Neither calculated nor measured, every value below is a machine-learned model's estimate of what the named method would find. Some random noise has been added.

The ML-estimated r2SCAN value of the best-site segregation energy for an interstitial Mn atom where NiAs meets SiGe(001) (remark: an idealized interface) is -2.0 eV.
Note that the ML-estimated HSE06 pairwise binding energy for one As atom in place of a host O atom and the Mo_i defect on neighbouring sites in wurtzite BeO (remark: all defects neutral) is 6.18 eV.
ML-estimated r2SCAN predicts the separation energy per unit area (after relaxation, impurity kept on the side that minimizes the energy) for Ga(010) on CoSi(001) (FeSi structure) with O at a dose of 1.0e15 cm^-2 trapped beneath the film (remark: not checked against measurements) to be 1.6 J/m2.
Checked the ML-estimated HSE06 sequential binding energy (energy with which the preformed neutral cluster holds one further neutral interstitial) for an interstitial Nb atom bound to the vacancy-dopant cluster P3V in silicon and got 2.3 eV.
ML-estimated r2SCAN solute segregation energy (energy with the dopant at its preferred interface site less that with it in the semiconductor) for an extra Zr atom between lattice sites placed at the GdSi-on-Si(110) interface (remark: an idealized interface): about -3.78 eV.
We report the ML-estimated r2SCAN segregation energy per dopant atom for substitutional S on the Si site at the Ca5Ge3/Si(110) interface (remark: an idealized interface) as -3.0 eV.
Q: What is the ML-estimated r2SCAN segregation energy (final minus initial energy as the dopant leaves the semiconductor interior for the best interface site) for the O_i defect at the SiGe(110) face beneath a layer of Hf5Si3 (remark: an idealized interface)? A: about -0.87 eV.
ML-estimated HSE06 predicts the trapping energy (energy released when the neutral cluster binds one more neutral interstitial) for one Mo atom in an interstitial position bound to the Bi4V complex in silicon to be 0.7 eV.
Our ML-estimated r2SCAN estimate of the segregation energy (dopant energy at the best interface site minus that inside the semiconductor) for Hf2Au on Si(110) with a single Ni interstitial at the interface (remark: an idealized interface) is -1.83 eV.
